These calculated values have been blurred a little, so none is exact

Sc2O3 (Ia-3), interstitially diffusing Li with charge +1, bixbyite
functional: approximate r2SCAN
migration enthalpy (in all three dimensions): 0.77 eV

Y2O3, interstitially diffusing S with charge -2, bixbyite
functional: approximate r2SCAN
remark: In r2SCAN a form with the displaced host atom further from the guest, or the host further rearranged, lies up to 1.1 eV below the lowest compact form
migration barrier (in all three dimensions): 1.53 eV

GeO2, interstitial F atom carrying total charge +1, rutile
functional: approximate HSE06
long-range migration barrier (along [1 -1 0]): 1.81 eV

ZnS (F-43m), interstitially diffusing P, q = -1, zinc-blende
functional: approximate HSE06
migration energy (in all three dimensions): 1.16 eV

ZnO (P63mc), La migration by the interstitial mechanism, wurtzite, charge +3
functional: approximate HSE06
remark: In r2SCAN a form with the displaced host atom further from the guest, or the host further rearranged, lies up to 0.5 eV below the lowest compact form
migration barrier (in all three dimensions): 1.25 eV

MgO (Fm-3m), migration of interstitial Cu, rock-salt, charge +1
functional: approximate r2SCAN
energy barrier for diffusion (excluding formation) (in all three dimensions): 0.15 eV

La2O3 (P-3m1), Ta interstitial in charge state +5, hexagonal
functional: approximate r2SCAN
activation energy for migration (within the (0 0 1) plane): 2.09 eV

ZrO2 (P21/c), Sc substituting Zr and migrating via a Zr vacancy in charge state -5, monoclinic
functional: approximate r2SCAN
remark: The guest and the vacancy have formal charges of one sign, so they may repel, and be kept together only by the definition
migration barrier (along [0 0 1]): 2.19 eV